Please note that all values here are machine-learned estimates of the indicated method's results, not actual calculations or measurements. Some random noise has been added.

Our ML-estimated HSE06 estimate of the neutral binding energy (referenced to the two isolated neutral defects, positive if pairing is favoured) for Al at an interstitial site and one Hf atom in place of a host Ge atom on neighbouring sites in SiGe (F-43m) is 3.3 eV.
Modelling the complex formed when a single Co interstitial joins the dopant-decorated vacancy BiV in germanium with ML-estimated HSE06, one finds that the interstitial detachment energy (cost of moving the added interstitial far from the cluster, all species neutral) is about 2.9 eV.
The ML-estimated HSE06 defect-pair binding energy for a pair of adjacent defects in Ge (Fd-3m) comprising one Mn atom in an interstitial position and substitutional Nb (remark: all defects neutral) is about 2.0 eV.
Checked the ML-estimated HSE06 capture energy (drop in energy on adding one neutral interstitial to the neutral cluster) for silicon containing an interstitial vanadium atom attached to a complex of one vacancy and one Mg on adjoining lattice sites and got about 2.3 eV.
At the ML-estimated HSE06 level, the pair stabilization energy (energy saved by combining two neutral defects into a neutral complex) for one Bi atom in place of a host Ge atom and Pt on the Ge sublattice on neighbouring sites in SiGe is 1.3 eV.
The incremental interstitial binding energy for a monovacancy with three S substituted in its first shell in silicon after capturing the F interstitial (remark: all defects neutral), according to ML-estimated HSE06, is 3.6 eV.
What does ML-estimated HSE06 give for the pair binding energy (neutral charge states, negative if unbound) of the Cu interstitial and the Pt-on-Ge substitution in adjacent positions in the SiGe (F-43m) lattice? about 1.5 eV.
ML-estimated HSE06 puts the neutral-pair binding energy (positive when the pair is more stable than its separate neutral parts) for the nearest-neighbour configuration of an interstitial S atom and the Al_i defect in germanium at 1.21 eV.
Note that the ML-estimated HSE06 pair stabilization energy (energy saved by combining two neutral defects into a neutral complex) for a complex of one Co atom in place of a host Ge atom and an extra Ta atom between lattice sites at nearest-neighbour separation in Ge (Fd-3m) is 2.7 eV.
ML-estimated HSE06 pair binding energy (neutral charge states, negative if unbound) for substitutional Mg on the Si site with one Br atom in place of a host Si atom as its nearest neighbour in SiGe, ordered as zinc blende (the real alloy is random): about 1.85 eV.
